At the ML-r2SCAN+rVV10 shifted to the HSE06 gap level, K$_{2}$Sb$_{2}$Se$_{3}$ (C2/m) shows a RI at 589 nm of 3.35.
According to ML-r2SCAN shifted to the HSE06 gap, K$_{2}$Ca$_{2}$HfW$_{4}$O$_{17}$ (P2$_{1}$) has a RI at 589 nm of 2.04.
According to ML-r2SCAN shifted to the HSE06 gap, Cs2SbF7 (C2/c) has a RI at 589 nm of 1.47.
At the ML-r2SCAN+rVV10 shifted to the HSE06 gap level, Rb$_{2}$Se (Fm$\bar{3}$m) shows a RI at 589 nm of 1.90.